Estimates for ideal, clean interfaces

* Cmcm LaRh (001)/I4₁/amd YPO₄ (110) junction: estimated r2SCAN+rVV10 (remark: this method failed a lab check: work of separation) work of separation (WoS) 0.96 J/m²